Estimates for ideal, clean interfaces

{"compound": "P4/mmm Ba2Nb5O9(001) on R-3m CuGaO2(01-12)", "method": "estimated r2SCAN+rVV10", "remark": "this method failed a lab check: work of separation", "work of separation (WoS) [J/m2]": 1.34}
{"compound": "InSe (0001) (P6_3/mmc) on top of TiO2 (101) (I4_1/amd)", "method": "estimated r2SCAN+rVV10", "work of separation (WoS) [J/m2]": 0.28}
{"compound": "LiPb (01-12) on top of YB2 (10-11)", "method": "estimated r2SCAN+rVV10", "work of separation (WoS) [J/m2]": 1.45}
{"compound": "P63/mmc Ru(0001) on R-3m KNdTe2(0001)", "method": "estimated r2SCAN+rVV10", "remark": "this method failed a lab check: work of separation", "work of separation (WoS) [J/m2]": 0.5}